1. Y2TiVO6 (P21/c): ML-r2SCAN+U hole effective mass 6.4 m_0
2. AgZnBeAlS4 (Pc): ML-r2SCAN, averaged at 300 K, over all directions average effective mass of holes 1.54 m_0
3. Cs32H16BrCl7F8 (Imma): ML-r2SCAN hole effective mass 5.6 m_0
4. TlBiMo2O8 (Pbcn): ML-r2SCAN hole effective mass 2.28 m_0
5. MgIn2O4 (Imma): ML-r2SCAN hole effective mass 2.35 m_0
6. BaCa2MoN4 (Pmn21): ML-r2SCAN hole effective mass 3.15 m_0
7. Ba6P3N (R-3): ML-r2SCAN+rVV10 hole effective mass 4.0 m_0
8. CdMnIn4S8 (P-4): ML-r2SCAN+rVV10 hole effective mass 3.4 m_0